Within ML-r²SCAN+rVV10, Mg-terminated KMgF3 (001) covered by CuPd (110) (remark: this method failed a lab check) is found to have a work of separation of 0.60 J/m².

Ca-terminated CaZrO3 (010) covered by Ag (001) was studied in ML-r²SCAN+rVV10 (remark: this method failed a lab check), where its work of separation equals 0.80 J/m².

Within ML-r²SCAN+rVV10, Ta2O5 (111) covered by Ce (001) (remark: this method failed a lab check) is found to have a work of separation of 2.07 J/m².

AlN (10−10) covered by Os (0001) was studied in ML-r²SCAN+rVV10 (remark: this method failed a lab check), where its work of separation equals 2.70 J/m².

Sc(0001) on Ti-ended Ti5Si3(10−11) (Mn5Si3 structure) was studied in ML-r²SCAN+rVV10 (remark: this method failed a lab check), where its work of separation equals 3.19 J/m².

Mo-terminated MoC (0001) covered by CuAu (101) was studied in ML-r²SCAN+rVV10 (remark: this method failed a lab check), where its work of separation equals 3.73 J/m².

Within ML-r²SCAN+rVV10, Cu(001) on Zr-ended CaZrO3(010) (orthorhombic perovskite structure) (remark: this method failed a lab check) is found to have a work of separation of 1.29 J/m².

Cd(0001) on TiSi2(001) (C49 structure) was studied in ML-r²SCAN+rVV10 (remark: this method failed a lab check), where its work of separation equals 1.34 J/m².

Sn-terminated Zr2SnC (0001) covered by Ta (110) was studied in ML-r²SCAN+rVV10 (remark: this method failed a lab check), where its work of separation equals 3.55 J/m².

NaCl (110) covered by Tl (0001) was studied in ML-r²SCAN+rVV10 (remark: this method failed a lab check), where its work of separation equals 0.30 J/m².

Within ML-r²SCAN+rVV10, YVO4 (100) covered by La (111) (remark: this method failed a lab check) is found to have a work of separation of 1.61 J/m².

AgMg(110) on TiO2(101) (anatase structure) was studied in ML-r²SCAN+rVV10 (remark: this method failed a lab check), where its work of separation equals 1.12 J/m².

Ru-terminated RuSi (111) covered by Pb (111) was studied in ML-r²SCAN+rVV10 (remark: this method failed a lab check), where its work of separation equals 1.70 J/m².

Within ML-r²SCAN+rVV10, Fe(110) on HfO2(001) (tetragonal zirconia structure) (remark: this method failed a lab check) is found to have a work of separation of 1.79 J/m².

ZnTiO3 (0001) covered by CuPd (110) was studied in ML-r²SCAN+rVV10 (remark: this method failed a lab check), where its work of separation equals 1.28 J/m².

AlN (11−20) covered by Ag (111) was studied in ML-r²SCAN+rVV10 (remark: this method failed a lab check), where its work of separation equals 1.19 J/m².